These calculated values have been blurred a little, so none is exact.

Approximate r2SCAN+rVV10 with HSE06 band edges | a PdS₂/ZrSeS van der Waals heterostructure (remark: this method failed a lab check: barrier for holes) | band offset VBM(ZrSeS) − VBM(PdS₂) | about -0.15 eV
Approximate r2SCAN+rVV10 with HSE06 band edges | a BiITe/ZrNCl van der Waals heterostructure (remark: this method failed a lab check: barrier for holes) | band offset VBM(ZrNCl) − VBM(BiITe) | -1.82 eV
For a BiITe/WSi₂N₄ van der Waals heterostructure (remark: this method failed a lab check: barrier for holes), the band offset VBM(WSi₂N₄) − VBM(BiITe) expected from approximate r2SCAN+rVV10 with HSE06 band edges is -0.43 eV.
The short answer is that the approximate r2SCAN+rVV10 with HSE06 band edges band offset VBM(HfS₂) − VBM(ZrSe₃) for a ZrSe₃/HfS₂ van der Waals heterostructure (remark: this method failed a lab check: barrier for holes) is -0.77 eV.
Based on approximate r2SCAN+rVV10 with HSE06 band edges, the band offset VBM(MoS₂) − VBM(LaOCl) for LaOCl on MoS2 (remark: this method failed a lab check: barrier for holes) is estimated at 1.8 eV.
Based on approximate r2SCAN+rVV10 with HSE06 band edges, the band offset VBM(HfSe₂) − VBM(PtTeS) for a PtTeS/HfSe₂ van der Waals heterostructure (remark: this method failed a lab check: barrier for holes) is estimated at 0.85 eV.
Applied to MoTeS on WS2 (remark: this method failed a lab check: barrier for holes), approximate r2SCAN+rVV10 with HSE06 band edges gives the band offset VBM(WS₂) − VBM(MoTeS) as 0.34 eV.
Next is a WTeS/MoSe₂ van der Waals heterostructure (remark: this method failed a lab check: barrier for holes), where approximate r2SCAN+rVV10 with HSE06 band edges puts the band offset VBM(MoSe₂) − VBM(WTeS) at 0.2 eV.
In this work, the band offset VBM(PtSe₂) − VBM(phosphorene) for a phosphorene/PtSe₂ van der Waals heterostructure (remark: this method failed a lab check: barrier for holes) at the approximate r2SCAN+rVV10 with HSE06 band edges level is about -0.6 eV.
Evaluating the band offset VBM(PdS₂) − VBM(GeS) for a GeS/PdS₂ van der Waals heterostructure (remark: this method failed a lab check: barrier for holes) with approximate r2SCAN+rVV10 with HSE06 band edges gives -1.04 eV.
[approximate r2SCAN+rVV10 with HSE06 band edges] The band offset VBM(ZrSe₃) − VBM(WS₂) for a WS₂/ZrSe₃ van der Waals heterostructure (remark: this method failed a lab check: barrier for holes) is 0.73 eV.
